Crystal; Symmetry; Case; Functional; Remark; Result
a-IGTO (Sn:Ga:In = 58:28:14); -; -; ML-r²SCAN+rVV10; a learned potential made the glass; energy of formation from the elements -1.8 eV per atom
HfSnO₄; Cmmm; -; ML-hybrid DFT (HSE06); -; optical permittivity ε_opt 4.0
Na₂HfBr₆; Fdd2; -; ML-hybrid DFT (HSE06); -; predicted electronic band gap 4.5 eV
Ta₅Si; P4/mmm; -; ML-DFT (r2SCAN); -; plasma frequency 4.5 eV
2L-GaSeS; -; -; ML-r²SCAN+rVV10; this method failed a lab check; work of separation W_sep 0.27 J/m^2
GaN channel with a Zr₂Dy₂O₇ dielectric; -; -; ML-r²SCAN with hybrid band edges; "a learned potential made the glass; this method failed a lab check; 4f levels left out"; conduction band offset (barrier for electrons) 1.5 eV
Li₄TaNb₃O₁₂; R3; -; ML-DFT (r2SCAN); -; static relative permittivity 37
Sr₂S₃; I4₁md; -; ML-r²SCAN+rVV10, averaged at 300 K; -; mean hole effective mass mh* 1.2 m0
crystalline Mo3AlN4 on amorphous HfO2; -; -; ML-DFT (r2SCAN); a learned potential made the glass; unrelaxed W_sep 2.4 J/m^2
Mn₆Mo₂P₄SeO₂₅(010) surface; Pmn2₁; from the bulk band edges; ML-hybrid DFT (HSE06); -; ionization potential 7.2 eV
crystalline SrN in contact with Al₂O₃; -; -; ML-DFT (r2SCAN); "a learned potential made the glass; this method failed a lab check"; effective workfunction Φ_eff 3.4 eV
ReTi in contact with HfO₂, with 2 interfacial O atoms per nm²; -; -; ML-DFT (r2SCAN); "a learned potential made the glass; this method failed a lab check"; effective workfunction Φ_eff 3.8 eV
Fm-3m SrCl₂(111)/I-42d CuInS₂(101); -; -; ML-r²SCAN+rVV10 with HSE06 band edges; -; hole barrier from SrCl₂ into CuInS₂ -2.7 eV
ErFe₃Al₂(211) surface; Imma; -; ML-DFT (PBEsol); -; workfunction 4.0 eV
Sc3Ir4Ga; R-3m; -; ML-DFT (r2SCAN); -; predicted electronic band gap 0.0 eV
Nd₄Ge₃S₁₂; R3c; -; ML-DFT (r2SCAN); -; electron band mass 2.8 m0